germanium-tellurium-selenium glass (28 at.% Ge, 45 at.% Te and 27 at.% Se) by ML-r2SCAN+rVV10 (remark: a learned potential made the glass) => Young's modulus (Y) 18.5 GPa
glassy cobalt-chromium-boron (50 at.% Co, 23 at.% Cr and 27 at.% B) by ML-r²SCAN (remark: a learned potential made the glass; the modulus is about 15% above a fully relaxed glass's) => Young's modulus (Y) 193 GPa
amorphous Sn74Zn18W8 oxide by ML-r2SCAN+rVV10 (remark: a learned potential made the glass) => Young's modulus (Y) 116 GPa
Y-Ta-Al-O glass (cation ratio Y:Ta:Al = 50:32:18) by ML-r2SCAN+rVV10 (remark: a learned potential made the glass) => Young's modulus (Y) 114 GPa
glassy aluminum-carbon (63 at.% Al and 37 at.% C, mass density 2.050 g cm⁻³) by ML-r2SCAN+rVV10 (remark: a learned potential made the glass) => Young's modulus (Y) 129 GPa
indium-sulfur glass (14 at.% In and 86 at.% S) by ML-r2SCAN+rVV10 (remark: a learned potential made the glass) => Young's modulus (Y) 16.6 GPa
Al-Ti-Si-O glass (cation ratio Al:Ti:Si = 47:43:10) by ML-r2SCAN+rVV10 (remark: a learned potential made the glass) => Young's modulus (Y) 130 GPa
amorphous Si68C19B13 oxide by ML-r2SCAN+rVV10 (remark: a learned potential made the glass) => Young's modulus (Y) 50.0 GPa
B/Ca-doped SiO2 glass (16 cation % B and 6 cation % Ca) by ML-r2SCAN+rVV10 (remark: a learned potential made the glass) => Young's modulus (Y) 57 GPa
amorphous Ga16Ge14Se55S15 by ML-r2SCAN+rVV10 (remark: a learned potential made the glass) => Young's modulus (Y) 20.3 GPa
Sn-Ba-O glass (cation ratio Sn:Ba = 73:27) by ML-r2SCAN+rVV10 (remark: a learned potential made the glass) => Young's modulus (Y) 83 GPa
Si-doped P2O5 glass (18 cation % Si) by ML-r2SCAN+rVV10 (remark: a learned potential made the glass) => Young's modulus (Y) 55 GPa
Ti-Zr-Si-Ta-O glass (cation ratio Ti:Zr:Si:Ta = 46:42:6:6) by ML-r2SCAN+rVV10 (remark: a learned potential made the glass) => Young's modulus (Y) 124 GPa
amorphous Ge29As52Zn19 by ML-r2SCAN+rVV10 (remark: a learned potential made the glass) => Young's modulus (Y) 55 GPa
Hf-La-Ba-Al-O glass (cation ratio Hf:La:Ba:Al = 56:26:9:9) by ML-r2SCAN+rVV10 (remark: a learned potential made the glass) => Young's modulus (Y) 105 GPa
germanium-arsenic-selenium-sulfur glass (58 at.% Ge, 11 at.% As, 18 at.% Se and 13 at.% S) by ML-r2SCAN+rVV10 (remark: a learned potential made the glass) => Young's modulus (Y) 47.4 GPa
indium-arsenic-sulfur glass (51 at.% In, 41 at.% As and 8 at.% S) by ML-r2SCAN+rVV10 (remark: a learned potential made the glass) => Young's modulus (Y) 47.1 GPa
amorphous Si66N34 at 2.540 g/cm³ by ML-r2SCAN+rVV10 (remark: a learned potential made the glass) => Young's modulus (Y) 159 GPa
Ta-Y-B-O glass (cation ratio Ta:Y:B = 36:33:31) by ML-r2SCAN+rVV10 (remark: a learned potential made the glass) => Young's modulus (Y) 89 GPa
Ti-Zr-Bi-O glass (cation ratio Ti:Zr:Bi = 52:38:10) by ML-r2SCAN+rVV10 (remark: a learned potential made the glass) => Young's modulus (Y) 121 GPa
Si37.2Ti5.1O4N53.7 glass by ML-r2SCAN+rVV10 (remark: a learned potential made the glass) => Young's modulus (Y) 225 GPa
In-W-Zr-O glass (cation ratio In:W:Zr = 61:20:19) by ML-r2SCAN+rVV10 (remark: a learned potential made the glass) => Young's modulus (Y) 95 GPa
Ta-Nb-La-O glass (cation ratio Ta:Nb:La = 41:35:24) by ML-r2SCAN+rVV10 (remark: a learned potential made the glass) => Young's modulus (Y) 77 GPa
Zn-Ge-Si-O glass (cation ratio Zn:Ge:Si = 61:27:12) by ML-r2SCAN+rVV10 (remark: a learned potential made the glass) => Young's modulus (Y) 81 GPa